These calculated values have been blurred a little, so none is exact

alpha-Al2O3 [R-3c], Hf on Al's site next to Y on Al's site by approximate hybrid DFT (HSE06) (remark: some electrons of Hf_Al–Y_Al(-2) may be the host's own) => ε(-/2-) − Ev 7.55 eV
beta-Ga2O3 [C2/m], Hf on Ga's site next to Li on Ga's site by approximate hybrid DFT (HSE06) => ε(2+/+) − Ev 0.41 eV
hexagonal La2O3 [P-3m1, no. 164], Ge–Ge complex (Ge_La–Ge_La) by approximate hybrid DFT (HSE06) (remark: some electrons of Ge_La–Ge_La(-4) may be the host's own; Ge_La–Ge_La(-4) may not be converged; the host may rearrange around Ge_La–Ge_La(-4)) => ε(2-/4-) − Ev 5.33 eV
wurtzite GaN [P63mc], Zn on Ga's site next to a vacancy of Ga by approximate hybrid DFT (HSE06) (remark: Zn_Ga–v_Ga(0) can rearrange into a lower defect; the host may rearrange around Zn_Ga–v_Ga(0); Zn_Ga–v_Ga can rearrange into a lower defect) => ε(0/-) − Ev 1.61 eV
monoclinic ZrO2, Ti–vacancy complex (Ti_Zr–V_Zr) by approximate hybrid DFT (HSE06) (remark: the host may rearrange around Ti_Zr–v_Zr(0); the host may rearrange around Ti_Zr–v_Zr(-2); Ti_Zr–v_Zr can rearrange into a lower defect) => ε(0/2-) − Ev 1.74 eV
monoclinic HfO2 [P21/c], Si on Hf's site next to interstitial N by approximate hybrid DFT (HSE06) => ε(3+/2+) − Ev 1.8 eV